Estimated by a model fitted to DFT

ML-estimated r2SCAN+rVV10 gives tantalum(110) bonded to lanthanum gallate (120) (remark: this method failed a lab check: a work of adhesion's change between two substrates) a work of separation of 2.61 J/m². ML-estimated r2SCAN+rVV10 gives a hafnium carbide (100)/zinc fluoride (100) stack (remark: this method failed a lab check: work of separation) a work of separation of 1.29 J/m².